Estimates, from a fitted model

Columns: ML-estimated energy of formation [eV/atom]; ML-estimated hardness [GPa]; ML-estimated volume per atom V₀ [Å³]; ML-estimated shear modulus G [GPa]
B2 H8 Zn1: -0.03 1.58 10.4 6.7
As2 K1: -0.41 1.47 31 9.0
Cu0.6Cd0.4O (space group P63mc): -1.0 4.38 11.9 34.3
La3 O4: -3.7 5.1 16.9 39.8
Er1 O3 Sc1: -3.9 9.2 12.2 91
C1 Dy2 F2: -2.7 7.8 14.8 59
chlorine(V) fluoride (ClF₅): -0.71 0.70 15.0 5.1
Eu5 Ga3: -0.50 1.33 31 17.1